# Surrogate-model predictions (not first-principles results)

We ran ML-r²SCAN on KSbO3 (R-3) and found that its ΔE<sub>f</sub> is -1.78 eV/atom.